Surrogate-model predictions

monoclinic HfO2, As_Hf-In_Hf pair by surrogate HSE06 => defect-pair binding energy for As_Hf(+1) + In_Hf(0) → As_Hf–In_Hf(+1) 0.36 eV
diamond cubic Si (space group Fd-3m), nearest-neighbor pair of N on the Si site and a K atom occupying a Si site by estimated HSE06 (remark: shallow levels aren't counted) => depth of the -1/-2 level below the CBM 0.01 eV
α-quartz SiO2, Al_Si-N_O complex by ML-HSE06 (remark: shallow levels aren't counted) => energy of the +3/+2 transition above the valence band top 0.53 eV
4H-SiC (space group P63mc), potassium in place of one silicon atom paired with a lithium interstitial by ML-HSE06 => binding energy (positive if they attract) (Fermi level at mid-gap) 1.87 eV
wurtzite GaN, vacancy of N next to interstitial Ga by ML-predicted HSE06 => binding energy evaluated at the valence band's top -0.69 eV
monoclinic ZrO2, Sr in place of one Zr atom beside Mo on the Zr site by ML-predicted HSE06 => binding energy (positive if they attract) (Mo_Zr(-1) + Sr_Zr(-2) → Mo_Zr–Sr_Zr(-3)) -0.26 eV
Al2O3 (space group R-3c), Br on O moving with a neighbouring V_O, q = +1, corundum by ML-predicted r2SCAN => migration barrier 4.77 eV
wurtzite AlN, Hf on Al's site next to W on Al's site by ML-estimated HSE06 => fixed-charge binding energy (q = -1) 1.44 eV